Neural-network predictions (not first-principles results):

According to ML-r2SCAN+rVV10 with HSE06 band edges, cuprite Cu$_2$O(110)/ferroelectric orthorhombic ZrO$_2$(110) has a hole barrier from the film into the substrate of 2.57 eV.

At the ML-r2SCAN+rVV10 level, SnGe$_5$Te$_4$S$_8$ (No. 2) shows an electron effective mass m* of 0.70 m0.

At the ML-r2SCAN+rVV10 with HSE06 band edges level, P63/mcm Ti5Si3(10-10) on I-4m2 KGa3(112) (remark: this method failed a lab check) shows a barrier height Φ$_{Bn}$ of 0.40 eV.

At the ML-DFT-r2SCAN level, Mo$_3$Sb$_2$O$_{12}$ (No. 60) (remark: without LO-TO splitting) shows an ω$_{max}$(Γ) of 1026 cm⁻¹.

According to ML-DFT-HSE06, Fr$_2$TeI$_2$Br$_4$ (No. 139) has a predicted band gap E$_g$ of 2.21 eV.

At the ML-DFT-r2SCAN level, Mg and Pd on each other's sites in MgPd3Se4 (I-42m) (charge: 0) shows an antisite pair formation energy (nearby sites) of 0.39 eV.

According to ML-DFT-HSE06, Ce$_4$C$_2$IBr$_4$ (No. 12) has a predicted band gap E$_g$ of 0.00 eV.

According to ML-DFT-r2SCAN, a Zn$_3$W electrode on ZrO$_2$, with 7 interfacial O atoms per nm² (remark: a learned potential made the glass) has a W$_{sep}$ (unrelaxed) of 2.82 J m-2.

According to ML-DFT-r2SCAN, amorphous Ni53W47 (remark: a learned potential made the glass) has a formation energy per atom of 0.21 eV/atom.

At the ML-r2SCAN+rVV10 with HSE06 band edges level, P-31m CaSb2O6(10-11) on I-42d CuGaS2(110) shows a hole barrier from the film into the substrate of -3.08 eV.

At the ML-r2SCAN+rVV10 level, two-layer Pt$_5$P$_2$Se$_4$ (remark: this method failed a lab check) shows a separation energy per unit area of 0.487 J m-2.

At the ML-r2SCAN with HSE06 band edges level, a native F interstitial in RaZnF$_4$ (No. 36) (remark: further charges may be stable) shows a (0/-1) CTL above the VBM of 1.55 eV.

At the ML-DFT-HSE06 level, SrCa2TbH9 (Immm) (remark: 4f levels left out) shows a predicted band gap E$_g$ of 2.35 eV.

At the ML-DFT-r2SCAN level, a (110)-oriented surface of WMo$_2$C$_3$ (No. 123) shows a work function Φ of 4.37 eV.

At the ML-DFT-r2SCAN level, SrYFePtO$_6$ (No. 4) shows a G of 73 GPa.

According to ML-DFT-r2SCAN, a (001)-oriented surface of Re$_5$PtSi (No. 63) has a work function Φ of 4.95 eV.

According to ML-r2SCAN with HSE06 band edges, the interface between ScPt and AlN(000-1) (remark: this method failed a lab check) has a barrier height Φ$_{Bn}$ of 2.29 eV.

At the ML-DFT (LDA) level, a (001)-oriented surface of VWIrPt (No. 47) shows a surface energy of 3.20 J m-2.

At the ML-r2SCAN+rVV10 level, Ba$_9$Bi$_6$Se$_7$S$_{14}$ (No. 82) shows a predicted band gap E$_g$ of 0.86 eV.

According to ML-DFT-r2SCAN, Ca$_3$MoO$_5$ (No. 15) has an effective mass of holes of 6.6 m0.

At the ML-DFT-HSE06 level, a (10-10)-oriented surface of H$_2$Si$_2$O$_3$ (No. 150) (from the bulk band edges) shows an ionization potential (IP) of 9.00 eV.

According to ML-r2SCAN with HSE06 band edges, a Cs vacancy in ordered Cs$_{0.5}$Rb$_{0.5}$YC$_2$O$_6$ (No. 15) (remark: further charges may be stable) has a (0/-1) CTL above the VBM of 1.59 eV.

At the ML-r2SCAN+rVV10 level, monolayer PtSe2 on Pd(100) shows a W$_{ad}$ (unrelaxed) of 1.79 J m-2.

At the ML-DFT-r2SCAN level, a (100)-oriented surface of MgGa$_3$S$_4$ (No. 2) shows a surface energy of 0.32 J m-2.